Machine-learning estimates, not calculations

| Crystal | Space group | System | Theory | Result |
|---|---|---|---|---|
| diamond cubic Si | - | Si atom at an interstitial site beside substitutional N on the Si sublattice | ML-predicted HSE06 | binding energy for all-neutral constituents 3.06 eV |
| hexagonal La2O3 | - | interstitial Fe next to interstitial O | ML-HSE06 | binding energy of the pair in charge state +4 0.26 eV |
| bulk 2H-MoS2 | - | Nb on Mo's site next to interstitial K | estimated HSE06 | reaction energy gain for Nb_Mo(-1) + K_i(+1) → Nb_Mo–K_i(0) 0.39 eV |
| anatase TiO2 | - | Cu on Ti's site next to a vacancy of O | surrogate HSE06 | pair binding energy at total charge +1 0.83 eV |
| wurtzite ZnO | - | Mo occupying one Zn site as a nearest neighbour of Re substituting for Zn | ML-HSE06 | binding energy of the +4 complex -1.63 eV |
| 3C-SiC | F-43m | Ag on the C site paired with Be at a Si site | surrogate HSE06 | binding energy (attraction positive) for Ag_C(+1) + Be_Si(-1) → Ag_C–Be_Si(0) 3.37 eV |
| wurtzite GaN | P63mc | Al_Ga-Cl_i pair | estimated HSE06 | Fermi-level-dependent binding energy at the valence band's top 0.26 eV |
| zinc-blende GaAs | - | Sc_Ga-V_Ga pair | surrogate HSE06 | charge-conserving binding energy for Sc_Ga(0) + v_Ga(-3) → Sc_Ga–v_Ga(-3) 0.14 eV |
| rhombohedral LaAlO3 | R-3c | Mg on Al's site next to Re on La's site | ML-HSE06 | energy gain upon Mg_Al(-1) + Re_La(-2) → Mg_Al–Re_La(-3) -0.03 eV |
| CuAu-I ordered InGaAs2 | - | single C atom replacing As with the Ge-on-Ga substitution as its nearest neighbour, an ordered alloy | estimated HSE06 | binding energy of the neutral pair 1 eV |
| β-Ga2O3 | C2/m | Al on Ga's site next to interstitial Cr | ML-HSE06 | fixed-charge binding energy (q = +3) 0 eV |
| fluorite CaF2 | - | 1NN complex of one La atom in place of a host Ca atom with Mg occupying one Ca site | ML-HSE06 | fixed-charge binding energy (q = +1) 0.2 eV |
| cubic BN | - | complex of a Cu_B substitution and niobium replacing a boron atom | ML-HSE06 | binding energy (positive if they attract) (between neutral defects) 5.52 eV |
| wurtzite AlN | - | B-on-Al substitution in the first coordination shell of substitutional La on the Al site | surrogate HSE06 | binding energy for E_F pinned at the valence band's top 0.42 eV |
| wurtzite BeO | - | Lu substituting for Be immediately neighbouring S at a site normally held by O | estimated HSE06 | binding energy with pair and constituents neutral 1.05 eV |
| monoclinic HfO2 | P21/c | complex of substitutional Zr on the Hf site and a single P atom replacing Hf at nearest-neighbour separation | ML-predicted HSE06 | binding energy (positive if they attract) (P_Hf(-1) + Zr_Hf(0) → P_Hf–Zr_Hf(-1)) 0.05 eV |